Machine-learning estimates for materials that may not exist

At the ML-HSE level, Ca2Zn2SnPbF14 (space group Cm) shows an optical dielectric constant of 2.4.
At the ML-HSE level, Mn2Ga2Se5 (space group P-3m1) shows an optical dielectric constant of 7.0.
At the ML-r2SCAN+rVV10 level, rhodium(111)/cuprite-type cuprous oxide (111) (remark: this method failed a lab check) shows a work of interfacial separation per unit area of 2.4 J/m².
At the ML-r2SCAN+rVV10 level, amorphous In71Al14Mg11Zn4 oxide (remark: a learned potential made the glass) shows an E_form of -2.1 eV/atom.
According to ML-r²SCAN, Th2Zr6GeAs5 (space group R-3m) has an elastic shear modulus of 64 GPa.
According to ML-r2SCAN with HSE06 band edges, the point defect H_i in CuBSeS (space group Cc) (growth conditions most conducive to defect formation) (remark: further charges may be stable) has a formation energy with the Fermi level at midgap of 1.6 eV.
According to ML-r2SCAN+rVV10 with HSE06 band edges, Fm-3m MgO(100) on P-4m2 Ga2AsP(100) [zincblende (110)] has a valence band offset of the film with respect to the substrate of -1.9 eV.
According to ML-r²SCAN, Ca2Mg6In (space group C2/m) has a bare plasma frequency ω_pl of 4.6 eV.